Task: estimate the ML model of a dielectric-dependent hybrid+SOC result for a β-In₀.₂₅Al₀.₇₅GaO₃/β-Al₀.₅In₀.₂₅Ga₁.₂₅O₃ heterostructure on a (001) β-In₀.₂₅Ga₁.₇₅O₃ substrate (remark: this method failed a lab check).
Answer: CBO (β-Al₀.₅In₀.₂₅Ga₁.₂₅O₃ relative to β-Al₀.₇₅In₀.₂₅GaO₃) -0.2 eV